Machine-learning estimates, not calculations

Task: estimate the ML-estimated DFT-HSE06 result for substitutional As paired with an interstitial Cr atom (As(Si)–Crᵢ) in elemental silicon (Si).
Answer: binding energy of the complex (As(Si)• + Crᵢ× + e⁻ ⇌ (As(Si)–Crᵢ)×, positive means attraction) 0.16 eV

Q: What does ML-predicted DFT-HSE06 give for the O vacancy paired with an interstitial Cr atom (V(O)–Crᵢ) in θ-aluminium oxide?
A: The binding energy of the complex (V(O)• + Crᵢ• ⇌ (V(O)–Crᵢ)••, positive means attraction) is 0.94 eV.

Q: What does estimated DFT-HSE06 give for Sb on Si's site next to interstitial H in 3C-SiC [F-43m]?
A: The binding energy of the complex (Sb(Si)• + Hᵢ• ⇌ (Sb(Si)–Hᵢ)••, positive means attraction) is -0.42 eV.

Task: estimate the ML-DFT-HSE06 result for the O vacancy paired with a Hf interstitial (V(O)–Hfᵢ) in monoclinic hafnium dioxide.
Answer: binding energy of the complex (neutral defects, positive means attraction) 2.12 eV

Q: What does surrogate DFT-HSE06 give for substitutional Ga on the Zn site paired with substitutional Ta on the Zn site (Ga(Zn)–Ta(Zn)) in zinc monoxide (ZnO)?
A: The binding energy of the complex (neutral defects, positive means attraction) is -0.48 eV.

Task: estimate the estimated DFT-HSE06 result for substitutional Cd on the Zr site paired with substitutional La on the Zr site (Cd(Zr)–La(Zr)) in monoclinic zirconium oxide.
Answer: binding energy of the complex (Fermi level at the host's own trapped hole's level, positive means attraction) 0.6 eV

Task: estimate the estimated DFT-HSE06 result for substitutional Ba on the Ga site paired with substitutional Ge on the Ga site (Ba(Ga)–Ge(Ga)) in gallium mononitride (GaN).
Answer: binding energy of the complex (Ba(Ga)′ + Ge(Ga)• ⇌ (Ba(Ga)–Ge(Ga))×, positive means attraction) 0.59 eV

Q: What does ML-estimated DFT-HSE06 give for Mo on Ga's site next to Se on As's site in zinc-blende GaAs [F-43m]?
A: The binding energy of the complex (Mo(Ga)× + Se(As)• ⇌ (Mo(Ga)–Se(As))•, positive means attraction) is 0.27 eV.